Estimates, from a fitted model

Columns: ML-estimated energy of formation [eV/atom]; ML-estimated Debye temperature [kelvin]; ML-estimated melting point [K]; ML-estimated modulus of compression [gigapascals]; ML-estimated volume per atom [Å³]
ErBrO, -3.28 230 1700 44.9 20.0
MgCa2Ge2O7, -2.73 375 1600 90 13.57
Mg3Nd4Ce4Te2O13, -3.39 360 2200 109 16.38
AsBrO, -0.94 171 470 15.7 22.8
NaO2BrF2, -1.10 253 480 21.6 15.37
Pd13In, -0.12 268 1700 183 15.07
Ce2Er (P63/mmc, No. 194), -0.07 140 1100 26.6 33.2
ZnAl2H8, -0.02 366 430 14.5 12.44
Ni2Ti, -0.37 440 1500 184 12.41
Ag5La (P6/mmm, No. 191), -0.17 204 1300 80 20.6
Li4Sr, -0.01 216 490 11.7 29.1
SnZn, -0.02 204 460 54 21.8
LiY0.17Lu0.83F4, -4.03 367 1100 85 11.65
Te0.96Fe0.04O2, -1.14 256 970 50.1 14.79
CrH2 (chromium dihydride), -0.05 637 970 100 6.82
CdRh (P4/mmm, No. 123), -0.17 289 1500 148 16.14
Co2.5Zr0.5O4, -1.81 502 1900 194 10.03
InNa3N2, -0.15 382 1000 55 15.40
I3Sc, -1.40 134 1000 13.9 38.3
NiN2 (nickel pernitride) (Pnnm, No. 58), 0.25 626 1200 195 8.51
NaCPO, -0.83 275 720 20.0 17.92
InFe2, 0.08 312 1300 114 14.52
Re3V2O11, -1.96 506 1700 233 10.75
NbTe3, -0.43 187 1300 45.5 26.6